a-Hf15Ta8Si6.4Ge2.6O68 by ML-r2SCAN with HSE06's shift (remark: a learned potential made the glass; this method failed a lab check) -> estimated Tauc gap energy ET 5.12 eV
amorphous Fe64P22B14 oxide by ML-r2SCAN with HSE06's shift (remark: a learned potential made the glass; this method failed a lab check) -> estimated Tauc gap energy ET 4.23 eV
a-Si16Ti12.1P4.6O67.4 by ML-r2SCAN with HSE06's shift (remark: a learned potential made the glass; this method failed a lab check) -> estimated Tauc gap energy ET 4.57 eV
a-Ta21.2Sr13O65.9 by ML-r2SCAN with HSE06's shift (remark: a learned potential made the glass; this method failed a lab check) -> estimated Tauc gap energy ET 5.03 eV